Surrogate-model predictions for possibly hypothetical materials (not simulated directly).

Q: What does ML-r2SCAN+rVV10 give for Ag2MnFe3Se2S6 [R3m, No. 160]?
A: The energetic preference for ferromagnetism over the lowest-lying alternative ordering is -137 meV per magnetic atom.